SnZn2O4 (#91), H_i center by ML-DD-RSH-CAM (remark: further charges may be stable) → (+1/0) charge transition level above the VBM 4.77 eV
Au3YO3 (#167), v_Au center by ML-r2SCAN with HSE06 band edges (remark: further charges may be stable) → (+1/0) charge transition level above the VBM 0.19 eV
Cd2PdO3 (Cmc21), O vacancy by ML-HSE06 (remark: further charges may be stable) → (+1/0) charge transition level above the VBM 0.82 eV
ordered Ga0.75Al0.25P (#121), O_P center by ML-r2SCAN with HSE06 band edges (remark: further charges may be stable) → (+1/0) charge transition level above the VBM 1.34 eV
TaLaO4 (#13), La_i center by ML-r2SCAN with HSE06 band edges (remark: further charges may be stable) → (+1/0) charge transition level above the VBM 4.65 eV
GaAlSb2 (P-4m2), Sb on Al's site by ML-HSE06 (remark: further charges may be stable) → (+1/0) charge transition level above the VBM 0.88 eV
β-LiAsSe2, F_Se center by ML-r2SCAN with HSE06 band edges (remark: further charges may be stable) → (+1/0) charge transition level above the VBM 0.84 eV
Zn2SrO3 (#71), Al_Zn center by ML-HSE06 (remark: further charges may be stable) → (+1/0) charge transition level above the VBM 3.01 eV
CdCu2SiSSe3 (#8), Pd_Cd center by ML-HSE06 (remark: further charges may be stable) → (+1/0) charge transition level above the VBM 0.01 eV
YBe3N3 (P63/mmc), Ti on Be's site by ML-HSE06 (remark: further charges may be stable) → (+1/0) charge transition level above the VBM 2.35 eV
NbPrRa2O6 (#14), v_O center by ML-r2SCAN with HSE06 band edges (remark: further charges may be stable; 4f levels left out) → (+1/0) charge transition level above the VBM 4.10 eV
Cd2ZnSe2S (Cmc21), Al on Zn's site by ML-HSE06 (remark: further charges may be stable) → (+1/0) charge transition level above the VBM 2.02 eV
ZnCd2Te2Se (#36), Sm_Cd center by ML-HSE06 (remark: further charges may be stable; 4f levels left out) → (+1/0) charge transition level above the VBM 1.77 eV
V2O5 (#9), N_O center by ML-DD-RSH-CAM (remark: further charges may be stable) → (+1/0) charge transition level above the VBM 1.70 eV
Sc2LuNdO6 (#2), F_O center by ML-r2SCAN with HSE06 band edges (remark: further charges may be stable; 4f levels left out) → (+1/0) charge transition level above the VBM 5.11 eV
InAl3N4 (P-43m), N on In's site by ML-DD-RSH-CAM (remark: further charges may be stable) → (+1/0) charge transition level above the VBM 2.55 eV